Bi2GeO5 (100) grown on silver gallium telluride (110), coincidence cell 2 by ML-r2SCAN+rVV10 with HSE06 band edges => valence offset (film less substrate) -2.82 eV
tantalum(V) nitride (001) grown on CaZn2As2 (10-11) by ML-r2SCAN+rVV10 with HSE06 band edges => valence offset (film less substrate) -1.92 eV
PdP2O6 (010) grown on hexagonal boron nitride (0001) by ML-r2SCAN+rVV10 with HSE06 band edges => valence offset (film less substrate) -2.06 eV
zinc selenide (111)A grown on Ca4As2O (101) by ML-r2SCAN+rVV10 with HSE06 band edges => valence offset (film less substrate) -0.82 eV
Fm-3m SrO(100) on P4/nmm ThOSe(001) by ML-r2SCAN+rVV10 with HSE06 band edges => valence offset (film less substrate) 0.59 eV
P42/nmc ZrO2(001) on C2/m MgV2O6(001) by ML-r2SCAN+rVV10 with HSE06 band edges => valence offset (film less substrate) -0.16 eV
P3121 BiPO4(10-10) on Pnma SrTa2O6(100) by ML-r2SCAN+rVV10 with HSE06 band edges => valence offset (film less substrate) -0.02 eV
Pnma BaCO3(100) on I41/amd HfSiO4(100) by ML-r2SCAN+rVV10 with HSE06 band edges => valence offset (film less substrate) 0.70 eV